Formula	Symmetry	Case	Method	Remark	Result
Ti12C7N	P1	-	ML-r2SCAN	-	predicted VBM–CBM gap 0.00 eV
interface between a-Ta0.6La0.4O2.1 and SiGe	-	-	ML-r²SCAN with hybrid band edges	a learned potential made the glass; this method failed a lab check	conduction-band edge of Ta0.6La0.4O2.1 above that of SiGe 1.70 eV
K2MnAs2	Ibam	-	ML-r2SCAN	-	predicted VBM–CBM gap 0.00 eV
Bi3SbO7	Cmcm	(023) surface, from the bulk band edges	ML-r2SCAN	-	ionization energy 5.82 eV